* Zr3NiRh2 (space group P4/mmm), Ni and Rh on each other's sites, charge: 0: ML-DFT (r2SCAN) close anti-site pair energy -0.06 eV
* Nb6VFe (space group I4/mmm), Nb and Fe on each other's sites, charge: 0: ML-DFT (r2SCAN) close anti-site pair energy 0.12 eV
* SrMg2Ir (space group Cmcm), Mg and Sr on each other's sites, charge: 0: ML-DFT (r2SCAN) close anti-site pair energy 1.44 eV
* BaCuP2O7 (space group P21/c), copper–barium anti-site defect pair, charge: 0: ML-DFT (r2SCAN) close anti-site pair energy 3.08 eV
* YCu4Al8 (space group I4/mmm), aluminum–copper anti-site defect pair, charge: 0: ML-DFT (r2SCAN) close anti-site pair energy 0.47 eV
* Ga5Ge2 (space group Ibam), germanium–gallium anti-site defect pair, charge: 0: ML-DFT (r2SCAN) close anti-site pair energy 0.20 eV
* TiRu7O16 (space group Immm), ruthenium–titanium anti-site defect pair, charge: 0: ML-DFT (r2SCAN) close anti-site pair energy -0.20 eV
* Na3PtAg2Sn3 (space group Pnma), platinum–silver anti-site defect pair, charge: 0: ML-DFT (r2SCAN) close anti-site pair energy 0.44 eV